Estimated by a model fitted to DFT

SiC, substitutional Mn on the Si sublattice diffusing with a Si vacancy, q = -1, 4H / ML-r2SCAN / migration enthalpy: 4.21 eV